Values estimated by a neural network for known or invented materials (not simulated directly)

Ga₄Sb₃P [P4̄3m], Ga vacancy (v_Ga) diffusion, ion charge: 3, path: the easiest; ML-HSE06 on a learned potential's paths; migration energy ΔEm: 1.54 eV
Ba₃SiTe₅ [Pnma], Ba vacancy (v_Ba) diffusion, ion charge: 2, path: the easiest; ML-r2SCAN+rVV10 on a learned potential's paths; migration energy ΔEm: 0.91 eV